Estimates from a network trained on simulations for possibly hypothetical materials.

| crystal | symmetry | theory | 589 nm absorption coefficient due to k-conserving transitions [per μm] |
|---|---|---|---|
| Cs6NpU2Ag6Se12 | P1 | ML-r2SCAN+rVV10 shifted to the HSE06 gap | 1.7 |
| NaBiOS | Pca21 | ML-r2SCAN+rVV10 shifted to the HSE06 gap | 1.3 |
| KLiZnH4 | P21/m | ML-r2SCAN shifted to the HSE06 gap | 0.0 |
| K2TlInH6 | Fm-3m | ML-r2SCAN+rVV10 shifted to the HSE06 gap | 0.1 |
| K3RbHo3Cr5S14 | P-1 | ML-r2SCAN shifted to the HSE06 gap | 0.1 |
| AgGeSbTe3 | P3m1 | ML-r2SCAN+rVV10 shifted to the HSE06 gap | 86.6 |
| niobium oxytribromide (NbOBr3) | P-421m | ML-r2SCAN+rVV10 shifted to the HSE06 gap | 0.0 |
| Ni4H2O3 | C2/m | ML-r2SCAN+rVV10 shifted to the HSE06 gap | 0.0 |
| YCuOSe | P4/nmm | ML-r2SCAN shifted to the HSE06 gap | 0.0 |
| RhAlCl6 | C2 | ML-r2SCAN+rVV10 shifted to the HSE06 gap | 0.0 |
| MgGaAlSe4 | I-4 | ML-r2SCAN+rVV10 shifted to the HSE06 gap | 0.0 |
| Cs2(UO2)2(CrO4)3 | P-421m | ML-r2SCAN shifted to the HSE06 gap | 0.0 |
| Ho2O2(CN2) | P-3m1 | ML-r2SCAN shifted to the HSE06 gap | 0.0 |
| YCuHfS4 | Imma | ML-r2SCAN shifted to the HSE06 gap | 5.9 |
| Li3Np7Sn2Te3H6S9 | C2/m | ML-r2SCAN shifted to the HSE06 gap | 12.3 |
| CrHg3Os2F18 | I-42m | ML-r2SCAN+U shifted to the HSE06 gap | 0.0 |
| CdHgH2O2F2 | P-3m1 | ML-r2SCAN+rVV10 shifted to the HSE06 gap | 0.0 |
| lithium hexafluorozirconate (Li2ZrF6) | P42/mnm | ML-r2SCAN shifted to the HSE06 gap | 0.0 |
| NiRh3F9 | Cc | ML-r2SCAN shifted to the HSE06 gap | 0.8 |
| Bi14Te13Se8 | C2/m | ML-r2SCAN+rVV10 shifted to the HSE06 gap | 56.0 |
| K2PdPu3O12 | C2/m | ML-r2SCAN shifted to the HSE06 gap | 7.1 |
| Hf2SnGe3O12 | P212121 | ML-r2SCAN shifted to the HSE06 gap | 0.0 |
| Ca3FeI2Cl4O7 | C2/c | ML-r2SCAN shifted to the HSE06 gap + spin-orbit coupling | 0.0 |
| MgVO3 | P4/mbm | ML-r2SCAN+U shifted to the HSE06 gap | 0.0 |